{"compound": "K4SbHSe2Cl18", "space_group": "P-1", "method": "ML-HSE06", "predicted minimum direct band gap [eV]": 3.0}
{"compound": "La3V2WO9", "space_group": "R3", "method": "ML-r2SCAN+U", "predicted minimum direct band gap [eV]": 1.2}
{"compound": "Tl11AlNb4Te4Se12", "space_group": "P1", "method": "ML-HSE06", "predicted minimum direct band gap [eV]": 2.0}
{"compound": "C9H6FPO3Se", "space_group": "P-1", "method": "ML-HSE06", "predicted minimum direct band gap [eV]": 3.8}